Formula & Symmetry & Case & Theory & Remark & Result \\
\hline
Ta4Mn9Ga3Si4 & P-1 & - & ML-r2SCAN & - & absolute DOS spin polarization at E$_F$ 0 % \\
Sr3Ge6O12As2 & P-3 & at 300 K & ML-r2SCAN & - & median heat-carrier MFP 3.1 nm \\
HgSb$_2$MnSe$_5$ & #140 & - & ML-r2SCAN+rVV10 shifted to the HSE06 gap & - & long-wavelength refractive index 3.7 \\
Mg$_2$MoO$_5$ & #15 & - & ML-r2SCAN+U & - & Young's modulus 170 GPa \\
Mn11Pd21 & Pmmm & - & ML-r2SCAN & - & unscreened Drude plasma frequency ħω_p 3.5 eV \\
Lu5Ru2O12 & C2/m & - & ML-r2SCAN & - & zero-point energy (ZPE) 64 meV atom⁻¹ \\
Nb$_2$Mo$_2$O$_{11}$ & #166 & - & ML-r2SCAN+rVV10 and r2SCAN & - & ν of the strongest IR band 629 1/cm \\
Ho$_{12}$Bi$_3$SeN$_4$ & #152 & - & ML-r2SCAN & - & reflectance at 450 nm 33 % \\
NaMgPSO$_3$·9H$_2$O & #4 & - & ML-r2SCAN+rVV10 & - & predicted smallest direct gap including spin–orbit coupling (SOC) 4.6 eV \\
AlInAg$_3$SbS$_6$ & #4 & at a temperature of 300 K & ML-r2SCAN & - & lattice thermal conductivity along the c axis 0.5 W/m·K \\
Y$_3$Cu$_2$Au & #123 & - & ML-r2SCAN & - & interband imaginary permittivity ε″ at 0.75 eV 50 \\
CaGe$_7$N$_{10}$ & #155 & at a temperature of 300 K & ML-r2SCAN & - & phonon thermal conductivity for a grain size of 100 nm 3.8 W/m·K \\
Mg$_2$Ta$_6$InRu$_6$Pt$_3$ & #123 & - & ML-r2SCAN & - & interband imaginary permittivity ε″ at 1 eV 30 \\
Ca2AuZn & Amm2 & - & ML-r2SCAN & - & rms band velocity at the Fermi level 5.9 ×10⁵ m/s \\
MgIn2SiAs4 & Pm & - & ML-r2SCAN+rVV10 & - & constant-volume specific heat capacity at 298 K 0.31 J/g·K \\
Mg2Zr7 & P-31m & - & ML-r2SCAN & - & product of resistivity and mean free path 23 ×10⁻¹⁶ Ω m² \\
ordered Ba$_{0.5}$Sr$_{0.25}$Ca$_{0.25}$F$_2$ & #139 & - & ML-r2SCAN shifted to the HSE06 gap+SOC & - & refractive index at 589 nm 1.5 \\
Sc$_3$AgTe & #62 & - & ML-r2SCAN & - & product of resistivity and mean free path 38 ×10⁻¹⁶ Ω m² \\
Hf$_2$Rh$_3$Ag$_3$ & #47 & - & ML-r2SCAN & - & reflectance at the local minimum of the reflection spectrum 54 % \\
YbHfGaO$_5$ & #15 & - & ML-r2SCAN & - & pressure derivative of the band gap 11 meV/GPa \\
MgBa$_2$BeO$_4$ & #51 & - & ML-r2SCAN & - & V/N 15 Å3/atom \\
Ca$_8$Mg$_5$V$_2$Pt$_5$ & #123 & - & ML-r2SCAN & - & interband imaginary permittivity ε″ at 0.75 eV 49 \\
SrMo2O4 & Fddd & - & ML-r2SCAN+U & - & Debye temperature Θ$_D$ based on the mean phonon frequency ⟨ω⟩ 631 K \\
SrPd$_5$(10$\bar{1}$0) deposited on MgB$_7$(010) & - & - & ML-r2SCAN+rVV10 & - & interfacial dipole shift 1.5 eV \\
RhGa2Ni3O8 & C2/m & - & ML-r2SCAN+U & - & universal anisotropy index A^U 0.3 \\
W$_2$SnO$_8$ & #12 & - & ML-r2SCAN+U & - & Young's modulus 81 GPa \\
RuRhGaSn & #216 & - & ML-r2SCAN & - & product of resistivity and mean free path 17 ×10⁻¹⁶ Ω m² \\
Y2Au2In & P4/mbm & - & ML-r2SCAN & probably metallic, and in good metals electrons carry most of the heat & amorphous limit of the lattice thermal conductivity 0.51 W/m·K \\
C$_5$H$_4$HoNO$_3$V & #2 & - & ML-r2SCAN+SOC & - & CB spin splitting 0 meV \\
HfZnSi$_2$ & #127 & - & ML-r2SCAN & - & elastic tensor component C$_{66}$ 105 GPa \\
ordered BeTe$_{0.75}$Se$_{0.25}$ & #25 & - & ML-r2SCAN+rVV10 shifted to the HSE06 gap & - & 589 nm absorption coefficient due to k-conserving transitions 0 per μm \\
Sc$_2$ZrPd$_5$ & #139 & - & ML-r2SCAN & probably metallic, and in good metals electrons carry most of the heat & amorphous limit of the lattice thermal conductivity 0.79 W/m·K \\